Estimates, from a fitted model

# ML-estimated bulk modulus [GPa]; ML-estimated coefficient of thermal conductivity [W/(m K)]
CoB2: 255 40.4
BaGd<sub>2</sub>SiO<sub>6</sub>: 118 1.86
tellurium disulfide: 16.3 1.79
H<sub>2</sub>Ce(VO<sub>4</sub>)<sub>2</sub>: 53 1.99
Eu3Ag2P3: 57 1.86
Y<sub>3</sub>Zr<sub>39</sub>TiGaCo<sub>2</sub>: 85 3.48
MnGe2: 93 10.6
Al<sub>0.8</sub>Y<sub>2.528</sub>Sc<sub>3.792</sub>W<sub>0.88</sub>: 64 2.99
S<sub>2</sub>O<sub>3</sub>F<sub>2</sub>: 9.0 1.73
TlZnSBrO4 (P21/c): 25.3 0.93
S5SiB2: 19.0 6.6
Gd<sub>2</sub>Te<sub>2</sub>MoSe<sub>3</sub>: 53 1.30
YFe<sub>3</sub>B<sub>3.4</sub>Bi<sub>0.6</sub>O<sub>12</sub>: 170 4.42
K<sub>24</sub>Si<sub>136</sub>: 83 15.1
Tm3Au5: 108 38.3
Mo<sub>0.5</sub>Co<sub>0.5</sub>S<sub>2</sub>: 37.5 5.8
Ti<sub>2</sub>SbC: 148 21.9
europium digermanide: 54 8.1
Nb<sub>4</sub>BTe<sub>8</sub>: 52 1.35
LiCo(SiO3)2: 119 5.1
Ba<sub>2</sub>SrTl<sub>2</sub>(ZnO<sub>4</sub>)<sub>2</sub>: 99 1.52
SiB<sub>2</sub>O<sub>5</sub>: 85 10.1
NaLa<sub>0.9</sub>Ho<sub>0.1</sub>S<sub>2</sub>: 43.0 1.87
FeLa<sub>2</sub>Mg<sub>4</sub>: 45.3 1.96